Estimated by a model fitted to DFT

Q: What does ML-predicted r²SCAN+rVV10 give for rhombohedral RbNdS$_2$(0001) grown on rhombohedral GeSb$_2$Te$_4$(0001)?
A: The work per unit area to separate the interface into two free surfaces is 0.3 J/m2.

Task: estimate the ML-predicted r²SCAN+rVV10 result for cubic SrF$_2$(111) grown on orthorhombic TaVO$_5$(010).
Answer: work per unit area to separate the interface into two free surfaces 0.45 J/m2

Task: estimate the ML-predicted r²SCAN+rVV10 result for cubic CoAl(110) grown on hexagonal ThNi$_2$(10$\bar{1}$1).
Answer: work per unit area to separate the interface into two free surfaces 3.24 J/m2

Q: What does ML-predicted r²SCAN+rVV10 give for tetragonal TaRu(110) grown on tetragonal OsAl$_2$(110) (remark: this method failed a lab check: work of separation)?
A: The work per unit area to separate the interface into two free surfaces is 4.51 J/m2.

Q: What does ML-predicted r²SCAN+rVV10 give for Cc Ga2S3(010) on Fm-3m SrS(100)?
A: The work per unit area to separate the interface into two free surfaces is 0.45 J/m2.

Task: estimate the ML-predicted r²SCAN+rVV10 result for cubic YSe(100) grown on cubic Ir$_3$Ge$_7$(100).
Answer: work per unit area to separate the interface into two free surfaces 2.01 J/m2

Q: What does ML-predicted r²SCAN+rVV10 give for tetragonal AcOCl(001) grown on monoclinic BaBiO$_3$(010)?
A: The work per unit area to separate the interface into two free surfaces is 1 J/m2.

Task: estimate the ML-predicted r²SCAN+rVV10 result for tetragonal Ir$_3$Si(110) grown on cubic Rb$_2$S(110) (remark: this method failed a lab check: work of separation).
Answer: work per unit area to separate the interface into two free surfaces 1.64 J/m2

Task: estimate the ML-predicted r²SCAN+rVV10 result for Fm-3m TiC(100) on F-43m GaP(110) (remark: this method failed a lab check: work of separation).
Answer: work per unit area to separate the interface into two free surfaces 1.02 J/m2

Task: estimate the ML-predicted r²SCAN+rVV10 result for rhombohedral PdCoO$_2$(01$\bar{1}$5) grown on cubic ScPt$_3$(100).
Answer: work per unit area to separate the interface into two free surfaces 3.14 J/m2

Task: estimate the ML-predicted r²SCAN+rVV10 result for cubic Li(111) grown on tetragonal HfSiS(001).
Answer: work per unit area to separate the interface into two free surfaces 1.13 J/m2

Q: What does ML-predicted r²SCAN+rVV10 give for cubic BeTe(110) grown on cubic ZnAl$_2$O$_4$(110)?
A: The work per unit area to separate the interface into two free surfaces is 1.59 J/m2.

Q: What does ML-predicted r²SCAN+rVV10 give for hexagonal PtSn(10$\bar{1}$1) grown on orthorhombic Ru$_2$Si(001)?
A: The work per unit area to separate the interface into two free surfaces is 3.12 J/m2.

Q: What does ML-predicted r²SCAN+rVV10 give for cubic RuAl(100) grown on cubic HoMg(110)?
A: The work per unit area to separate the interface into two free surfaces is 4.3 J/m2.

Task: estimate the ML-predicted r²SCAN+rVV10 result for hexagonal AlB$_2$(10$\bar{1}$2) grown on orthorhombic NiB(010).
Answer: work per unit area to separate the interface into two free surfaces 2.69 J/m2

Task: estimate the ML-predicted r²SCAN+rVV10 result for Pm-3m LaSn3(100) on P4/nmm WO3(001) (remark: this method failed a lab check: work of separation).
Answer: work per unit area to separate the interface into two free surfaces 1.35 J/m2

Task: estimate the ML-predicted r²SCAN+rVV10 result for tetragonal V$_8$N(100) grown on cubic Pd(100).
Answer: work per unit area to separate the interface into two free surfaces 5.37 J/m2

Task: estimate the ML-predicted r²SCAN+rVV10 result for orthorhombic YF$_3$(010) grown on orthorhombic HfGeTe$_4$(010).
Answer: work per unit area to separate the interface into two free surfaces 0.21 J/m2

Task: estimate the ML-predicted r²SCAN+rVV10 result for cubic Li$_2$AgSb(100) grown on cubic CaO(100).
Answer: work per unit area to separate the interface into two free surfaces 0.88 J/m2

Task: estimate the ML-predicted r²SCAN+rVV10 result for cubic YB$_{12}$(111) grown on cubic HoTl(110).
Answer: work per unit area to separate the interface into two free surfaces 3.2 J/m2

Q: What does ML-predicted r²SCAN+rVV10 give for Fm-3m Rh(111) on Fm-3m SrF2(111) (remark: this method failed a lab check: work of separation)?
A: The work per unit area to separate the interface into two free surfaces is 0.61 J/m2.

Q: What does ML-predicted r²SCAN+rVV10 give for rhombohedral SbI$_3$(10$\bar{1}$1) grown on cubic BN(100)?
A: The work per unit area to separate the interface into two free surfaces is 0.51 J/m2.

Q: What does ML-predicted r²SCAN+rVV10 give for cubic Ni$_3$Si(111) grown on monoclinic In$_2$Si$_2$O$_7$(010) (remark: this method failed a lab check: work of separation)?
A: The work per unit area to separate the interface into two free surfaces is 2 J/m2.

Q: What does ML-predicted r²SCAN+rVV10 give for cubic Ca(111) grown on cubic CuAu$_3$(111)?
A: The work per unit area to separate the interface into two free surfaces is 2.63 J/m2.